Machine-learning estimates

orthorhombic Sm2HfO5 (space group Cmcm, no. 63) | ML-DFT (r2SCAN) | vibrational free energy (1000 K) -255 meV/atom
Mg5Ta6Be2SN14 (space group P-1) | ML-DFT (r2SCAN) | vibrational free energy (1000 K) -177 meV/atom
triclinic Co2P4W3O19 (space group P-1, no. 2) | ML-r2SCAN+U | vibrational free energy (1000 K) -167 meV/atom
monoclinic FeAs2O6 (space group C2/m, no. 12) | ML-r2SCAN+U | vibrational free energy (1000 K) -151 meV/atom
cubic ZrSiF6 (space group Fm-3m, no. 225) | ML-r2SCAN+U | vibrational free energy (1000 K) -293 meV/atom
Ba7Mg6As6Pd2Se6 (space group P21/m) | ML-DFT (r2SCAN) | vibrational free energy (1000 K) -453 meV/atom
trigonal Mg2GaTaO6 (space group P3m1, no. 156) | ML-DFT (r2SCAN) | vibrational free energy (1000 K) -181 meV/atom
triclinic RaSr2(O2)3 (space group P1, no. 1) | ML-DFT (r2SCAN) | vibrational free energy (1000 K) -318 meV/atom
rhombohedral Li(NH3)I (space group R3m, no. 160) | ML-DFT (r2SCAN) | vibrational free energy (1000 K) -101 meV/atom
rhombohedral Sc3V9BiSb7O46 (space group R-3, no. 148) | ML-DFT (r2SCAN) | vibrational free energy (1000 K) -210 meV/atom
monoclinic CuScO2 (space group C2/m, no. 12) | ML-r2SCAN+rVV10 | vibrational free energy (1000 K) -240 meV/atom
tetragonal V3Pt (space group P-4m2, no. 115) | ML-DFT (r2SCAN) | vibrational free energy (1000 K) -342 meV/atom
trigonal NiTcF6 (space group P-31c, no. 163) | ML-DFT (r2SCAN) | vibrational free energy (1000 K) -253 meV/atom
trigonal GaAt2 (space group P-3m1, no. 164) | ML-r2SCAN+rVV10 | vibrational free energy (1000 K) -619 meV/atom
tetragonal Ag2CuPS4 (space group I-4, no. 82) | ML-r2SCAN+rVV10 | vibrational free energy (1000 K) -395 meV/atom
monoclinic CaZnF4 (space group C2/c, no. 15) | ML-DFT (r2SCAN) | vibrational free energy (1000 K) -288 meV/atom
hexagonal Mn6Si2B (space group P-62m, no. 189) | ML-DFT (r2SCAN) | vibrational free energy (1000 K) -268 meV/atom
NaH3 (space group P321) | ML-DFT (r2SCAN) | vibrational free energy (1000 K) -65 meV/atom
Na2MnO3 (space group C2/m) | ML-r2SCAN+U | vibrational free energy (1000 K) -192 meV/atom
tetragonal ordered Mg0.5Hg0.5Te (space group P-4m2, no. 115) | ML-r2SCAN+rVV10 | vibrational free energy (1000 K) -528 meV/atom
triclinic Ge8Se15S4O7 (space group P-1, no. 2) | ML-r2SCAN+rVV10 | vibrational free energy (1000 K) -366 meV/atom
monoclinic Hg6Po2O7 (space group C2/m, no. 12) | ML-DFT (r2SCAN) | vibrational free energy (1000 K) -410 meV/atom
monoclinic BaPuO4 (space group C2/m, no. 12) | ML-DFT (r2SCAN) | vibrational free energy (1000 K) -278 meV/atom
Ba10Sr5Ca3Cd2Te20 (space group P2/m) | ML-r2SCAN+rVV10 | vibrational free energy (1000 K) -552 meV/atom
orthorhombic Rb2UO4 (space group Pbam, no. 55) | ML-DFT (r2SCAN) | vibrational free energy (1000 K) -338 meV/atom
monoclinic La2MnCuAs2O2 (space group P2/m, no. 10) | ML-DFT (r2SCAN) | vibrational free energy (1000 K) -373 meV/atom
cubic ordered Zn0.75Hg0.25Se (space group P-43m, no. 215) | ML-r2SCAN+rVV10 | vibrational free energy (1000 K) -459 meV/atom
tetragonal MgCu3Al2 (space group P4/mmm, no. 123) | ML-DFT (r2SCAN) | vibrational free energy (1000 K) -352 meV/atom
Ra2AsCl (space group R-3m) | ML-DFT (r2SCAN) | vibrational free energy (1000 K) -559 meV/atom
rhombohedral Ge3Te2O12 (space group R-3, no. 148) | ML-DFT (r2SCAN) | vibrational free energy (1000 K) -168 meV/atom
rhombohedral CdTi(BO3)2 (space group R-3, no. 148) | ML-DFT (r2SCAN) | vibrational free energy (1000 K) -135 meV/atom
NiPt4Te8 (space group P2/m) | ML-DFT (r2SCAN) | vibrational free energy (1000 K) -464 meV/atom